PbTiO3/K0.5Ag0.5Nb0.75Sb0.25O3 on LSAT(001) by an ML model of a dielectric-dependent hybrid+SOC (remark: this method failed a lab check) → conduction band offset ΔEc (positive if lower in PbTiO₃) -0.5 eV